Within an ML model of a dielectric-dependent hybrid with spin–orbit coupling, β-Al0.75In0.5Ga0.75O3/β-Al1.25In0.5Ga0.25O3 on β-Al0.25In0.25Ga1.5O3(010) (remark: this method failed a lab check) is found to have a valence band offset of β-Al0.75In0.5Ga0.75O3 with respect to β-Al1.25In0.5Ga0.25O3 of 0.18 eV.